Within ML-DFT (r2SCAN), neutral V(N) in Be4GeN4 in P42/nmc, tetragonal (under nitrogen-rich conditions) is found to have a defect formation energy of 3.95 eV.
Within ML-r2SCAN+rVV10, ML WSe2 contacted by HfSiS is found to have an unrelaxed separation energy per unit area of 0.30 J m-2.